Machine-learning estimates, not calculations

We ran surrogate r2SCAN+rVV10 on monoclinic Pt3Si(10-1)/stannite-type Cu2CdSnTe4(101) (remark: this method failed a lab check: work of separation) and found that its work per unit area to separate the interface into two free surfaces is 1.55 J/m2.
We ran surrogate r2SCAN+rVV10 on delafossite PtCoO2(01-12)/3C-Ag(110) and found that its work per unit area to separate the interface into two free surfaces is 1.62 J/m2.
We ran surrogate r2SCAN+rVV10 on cubic YP(100)/orthorhombic RuB2(110) and found that its work per unit area to separate the interface into two free surfaces is 1.89 J/m2.
When tetragonal CdGeAs2(100)/hexagonal CuAlO2(10-10) is calculated with surrogate r2SCAN+rVV10, the work per unit area to separate the interface into two free surfaces is 0.78 J/m2.
When cubic Si(111)/layered hexagonal MgMoN2(0001) is calculated with surrogate r2SCAN+rVV10, the work per unit area to separate the interface into two free surfaces is 2.13 J/m2.
When P6/mmm YCo5(11-21) on R-3m LaCuO2(11-20) is calculated with surrogate r2SCAN+rVV10 (remark: this method failed a lab check: work of separation), the work per unit area to separate the interface into two free surfaces is 1.65 J/m2.
We ran surrogate r2SCAN+rVV10 on P-3m1 Co2AlSi2(0001) on C2/c LaNbO4(110) (remark: this method failed a lab check: work of separation) and found that its work per unit area to separate the interface into two free surfaces is 0.93 J/m2.
When Cmcm TaB(001) on Fm-3m Rh(111) is calculated with surrogate r2SCAN+rVV10, the work per unit area to separate the interface into two free surfaces is 5.25 J/m2.
When cubic Ti2C(100)/cubic Pd13Te3(100) is calculated with surrogate r2SCAN+rVV10, the work per unit area to separate the interface into two free surfaces is 4.23 J/m2.
We ran surrogate r2SCAN+rVV10 on Pm-3m YZn(110) on Fddd Sc2S3(001) (remark: this method failed a lab check: work of separation) and found that its work per unit area to separate the interface into two free surfaces is 1.86 J/m2.
When hexagonal MnSb(10-10)/tetragonal Hf3Te2(001) is calculated with surrogate r2SCAN+rVV10, the work per unit area to separate the interface into two free surfaces is 0.29 J/m2.
When bct In(110)/hexagonal Zr(10-10) is calculated with surrogate r2SCAN+rVV10, the work per unit area to separate the interface into two free surfaces is 2.51 J/m2.
When orthorhombic VB(111)/tetragonal NdOBr(001) is calculated with surrogate r2SCAN+rVV10 (remark: this method failed a lab check: work of separation), the work per unit area to separate the interface into two free surfaces is 0.41 J/m2.
We ran surrogate r2SCAN+rVV10 on the interface between Zr(0001) and LiCl(110) (remark: this method failed a lab check: a work of adhesion's change between two substrates) and found that its reversible work per unit area to separate the interface into two free surfaces is 0.86 J/m2.
We ran surrogate r2SCAN+rVV10 on tetragonal ZrSiSe(001)/orthorhombic CoB(001) and found that its work per unit area to separate the interface into two free surfaces is 1.28 J/m2.
When face-centered cubic Au(110)/C49 HfGe2(010) is calculated with surrogate r2SCAN+rVV10, the work per unit area to separate the interface into two free surfaces is 2.49 J/m2.